ML estimates for possibly hypothetical materials (not first-principles results)

Calculations on B2 Os2 Pr1 [Fddd] with ML-DFT (r2SCAN) yield a formation energy per atom of -0.5 eV atom⁻¹.
With ML-r²SCAN with HSE06 band edges, we obtain for N at the Sb position in Ca2 In2 Mg1 Sb4 Si4 [P2<sub>1</sub>2<sub>1</sub>2<sub>1</sub>] (remark: further charges may be stable) a (0/1-) level relative to the valence band maximum of 0.6 eV.
Calculations on F-43m ZnSe(110) on Aea2 Si2CN4(100) with ML-r²SCAN+rVV10 (remark: this method failed a lab check) yield a W<sub>sep</sub> of 0.6 J/m².
Calculations on Ca2TiNbN4 [P2/m] with ML-DFT (r2SCAN) yield a formation energy per atom of -1.5 eV atom⁻¹.
With ML-DFT (r2SCAN), we obtain for Mg<sub>3</sub>La deposited on amorphous SiO<sub>2</sub> (remark: a learned potential made the glass; this method failed a lab check) an effective work function of the metal on the dielectric of 3.3 eV.
Calculations on Sr3Hf4Sn4PbS20 [R-3m] with ML-DFT (r2SCAN) yield an effective mass of a hole (m*<sub>h</sub>) of 1.4 m_0.
With ML-DFT (r2SCAN), we obtain for Pd4 Sn1 Y2 [Fm-3m] an ω<sub>p</sub> of 3.7 eV.
Calculations on amorphous Hf–Zr–Nb–Ti–O (12.9 at.% Hf, 9 at.% Zr, 7.1 at.% Nb, 3.2 at.% Ti and 67.8 at.% O) with ML-r²SCAN+rVV10 (remark: a learned potential made the glass) yield a Young's modulus of elasticity of 126 GPa.
With ML-DFT (r2SCAN), we obtain for largely disordered Al<sub>3</sub>Cd deposited on amorphous Al<sub>2</sub>O<sub>3</sub>, interfacial oxygen 4.5 nm⁻² (remark: a learned potential made the glass) an unrelaxed W<sub>sep</sub> of 2.7 J/m².
With ML-r²SCAN+rVV10, we obtain for bilayer Nb2AgS4 (remark: this method failed a lab check) a work of separation W<sub>sep</sub> of 0.41 J/m².
With ML-r²SCAN+rVV10, we obtain for Br6 Cs1 Ge1 Y1 [P312] an effective mass of a hole (m*<sub>h</sub>) of 15 m_0.
With ML-HSE06 with spin–orbit coupling, we obtain for the Cd<sub>0.875</sub>Hg<sub>0.125</sub>Se/AlP<sub>0.6875</sub>As<sub>0.3125</sub> heterojunction on a (001) GaAs<sub>0.5</sub>Sb<sub>0.5</sub> substrate (remark: this method failed a lab check) a conduction-band offset (AlAs<sub>0.3125</sub>P<sub>0.6875</sub> minus Hg<sub>0.125</sub>Cd<sub>0.875</sub>Se) of 0.7 eV.